Approximate values from a learned model for materials that may not exist.

- Fm-3m Ag(100) on P3121 GaPO4(0001): ML-r2SCAN+rVV10 with HSE06 band edges (remark: this method failed a lab check) n-type Schottky barrier 2.72 eV
- Pbam Y4C5(010) on P-3m1 Tm2O2S(0001): ML-r2SCAN+rVV10 with HSE06 band edges (remark: this method failed a lab check; 4f levels left out) n-type Schottky barrier 0.96 eV
- tetragonal YSi₂(103)/C-type Lu₂O₃(110) interface: ML-r2SCAN+rVV10 with HSE06 band edges (remark: this method failed a lab check) n-type Schottky barrier 1.71 eV
- Fd-3m TiW(100) [bcc (100)] on Pna21 CdP2(100): ML-r2SCAN+rVV10 with HSE06 band edges (remark: this method failed a lab check) n-type Schottky barrier 0.95 eV